Predictions of a model fitted to DFT for known or invented materials (not simulated directly).

tetragonal mercury indium sulfide (I-4)
functional: ML-r²SCAN
r2SCAN-calculated ε_inf: 6.2

monoclinic Ga4V2O11 (P21/c)
functional: ML-r²SCAN
electronic contribution to the dielectric constant: 3.7

monoclinic CsFeMo2O8 (C2/c)
functional: ML-r²SCAN
r2SCAN-calculated ε_inf: 3.5

LiMnGaTe3 (Cm)
functional: ML-HSE
electronic contribution to the dielectric constant: 6.4

monoclinic PbZrO4 (Pc)
functional: ML-HSE
electronic contribution to the dielectric constant: 5.1

GeSi2 (I-4m2)
functional: ML-r²SCAN
electronic contribution to the dielectric constant: 13

cubic CsY(SeO3)2 (Pa-3)
functional: ML-r²SCAN
electronic contribution to the dielectric constant: 3.1

monoclinic ScTeO3·H2O (P21/c)
functional: ML-r2SCAN and r2SCAN+rVV10
electronic contribution to the dielectric constant: 3.8

monoclinic CsC2AsH6S2 (C2/c)
functional: ML-r²SCAN
electronic contribution to the dielectric constant: 3.0

monoclinic Sr14Mg7Mn6In14Te3As30 (C2/m)
functional: ML-r2SCAN and r2SCAN+rVV10
electronic contribution to the dielectric constant: 11

monoclinic CdNiAs4S12 (C2/c)
functional: ML-r2SCAN+U and HSE06
electronic contribution to the dielectric constant: 5.9

tetragonal Cs2CaH4 (I4/mmm)
functional: ML-HSE
electronic contribution to the dielectric constant: 2.9

tetragonal Sr2MgTeO6
functional: ML-r²SCAN
electronic contribution to the dielectric constant: 3.5

triclinic K4NiP2S8 (P-1)
functional: ML-HSE
electronic contribution to the dielectric constant: 3.7

FeScO3 (Pmc21)
functional: ML-HSE
electronic contribution to the dielectric constant: 5.0

tetragonal Hf2ZrSiO8 (I-42m)
functional: ML-PBE0
electronic contribution to the dielectric constant: 4.2